Machine-learning estimates, not calculations

ML-predicted r2SCAN+rVV10 gives SrPd₂(110) grown on SrTl(100) a work of separation W_sep of 2.26 J/m^2. ML-predicted r2SCAN+rVV10 predicts that Sn(100) grown on SrAg₅(0001) has a work of separation W_sep of 1.64 J/m^2. ML-predicted r2SCAN+rVV10 gives P63/mmc Co(10-10) on F-43m TiCoSb(110) (remark: this method failed a lab check: work of separation) a work of separation W_sep of 3.38 J/m^2. ML-predicted r2SCAN+rVV10 predicts that a film of Pt₃Sn(111) on LiCl(110) (remark: this method failed a lab check: a work of adhesion's change between two substrates) has a work of separation W_sep of 0.47 J/m^2. ML-predicted r2SCAN+rVV10 gives Im-3m Ta(110) on Cmc21 Bi2SiO5(100) (remark: this method failed a lab check: work of separation) a work of separation W_sep of 4.26 J/m^2. ML-predicted r2SCAN+rVV10 predicts that Pt₅Se₄(001) grown on RuAl(110) has a work of separation W_sep of 2.26 J/m^2. ML-predicted r2SCAN+rVV10 gives a film of Na(110) on YPO₄(100) (remark: this method failed a lab check: a work of adhesion's change between two substrates) a work of separation W_sep of 0.65 J/m^2. ML-predicted r2SCAN+rVV10 gives Ta(100) grown on LaBO₃(101) (remark: this method failed a lab check: work of separation) a work of separation W_sep of 1.42 J/m^2.